Estimated by a model fitted to DFT

crystal, theory, remark, work of separation [J/m²]
PdCoO2 (01-12) covered by PtSn2 (110), ML-predicted r2SCAN+rVV10, -, 1.44
germanium difluoride (100) covered by vanadium monoboride (001), ML-predicted r2SCAN+rVV10, this method failed a lab check: work of separation, 1.8
NiAl(110) on MgWO4(−111) (wolframite structure), ML-predicted r2SCAN+rVV10, this method failed a lab check: a work of adhesion's change between two substrates, 0.93
boron subphosphide (10-11) covered by rhombohedral germanium telluride (11-20), ML-predicted r2SCAN+rVV10, -, 2.44
nickel diantimonide (010) covered by manganese aluminum (001), ML-predicted r2SCAN+rVV10, -, 2.35
magnesium tetraboride (001) covered by thallium indium ditelluride (110), ML-predicted r2SCAN+rVV10, -, 1.27
silver(III) oxide (110) covered by gallium germanium telluride (0001), ML-predicted r2SCAN+rVV10, -, 1.24
Zr5Si3 (10-11) covered by CuMnAs (100), ML-predicted r2SCAN+rVV10, -, 2.7
Fd-3m ZrW2(100) on Fd-3m Fe3O4(100), ML-predicted r2SCAN+rVV10, -, 3.24
rhodium (001) on magnesium diboride (10−11) (aluminium diboride structure), ML-predicted r2SCAN+rVV10, "this method has passed no lab check, and failed one on pairs that react", 4.47
P-3m1 SrZn2P2(0001) on Cmcm Ta3N5(001), ML-predicted r2SCAN+rVV10, -, 1.41
cadmium fluoride (110) covered by tungsten carbide (10-10), ML-predicted r2SCAN+rVV10, this method failed a lab check: work of separation, 0.83
strontium oxide (100) covered by potassium chloride (110), ML-predicted r2SCAN+rVV10, -, 0.4
hexagonal gallium nitride (11-20) covered by SrSn (010), ML-predicted r2SCAN+rVV10, this method failed a lab check: work of separation, 0.9
lanthanum niobate (010) covered by cobalt monogermanide (001), ML-predicted r2SCAN+rVV10, this method failed a lab check: work of separation, 1.14
silver zinc tin sulfide (001) covered by PtSn2 (111), ML-predicted r2SCAN+rVV10, this method failed a lab check: work of separation, 0.86
Pm-3m SrTiO3(100) on P-6m2 GaSe(0001), ML-predicted r2SCAN+rVV10, -, 0.35
Pd2Ge (10-10) covered by tantalum (111), ML-predicted r2SCAN+rVV10, -, 4.43
nickel monosilicide (011) covered by zirconium dihydride (101), ML-predicted r2SCAN+rVV10, -, 2.39
AgMg (110) on tungsten monoboride (112) (α-MoB structure), ML-predicted r2SCAN+rVV10, "this method has passed no lab check, and failed one on pairs that react", 2.46
P42/mnm RuO2(110) on P-3m1 TiSe2(0001), ML-predicted r2SCAN+rVV10, -, 0.41
BaAgP (10-10) covered by potassium magnesium fluoride (100), ML-predicted r2SCAN+rVV10, -, 0.36
gadolinium niobate (110) covered by silicon (111), ML-predicted r2SCAN+rVV10, -, 1.55
CuAu (101) on hafnium disilicide (101) (C49 structure), ML-predicted r2SCAN+rVV10, "this method has passed no lab check, and failed one on pairs that react", 2.54
Zr2Ni (110) covered by bismuth (01-12), ML-predicted r2SCAN+rVV10, -, 2.46
iridium trifluoride (0001) covered by zinc metagermanate (0001), ML-predicted r2SCAN+rVV10, -, 2.15
magnesium germanium arsenide (110) covered by potassium telluride (110), ML-predicted r2SCAN+rVV10, -, 0.49
potassium triselenide (110) covered by thorium disulfide (001), ML-predicted r2SCAN+rVV10, -, 0.83
Nb5Se4 (110) covered by beryllium (0001), ML-predicted r2SCAN+rVV10, -, 1.39
Ti2GaC (0001) covered by Pt2Ge3 (100), ML-predicted r2SCAN+rVV10, -, 4.19
potassium magnesium fluoride (100) covered by aluminum (110), ML-predicted r2SCAN+rVV10, this method failed a lab check: work of separation, 0.41
Fm-3m Au(111) on Pnma MoO3(100), ML-predicted r2SCAN+rVV10, this method failed a lab check: work of separation, 0.35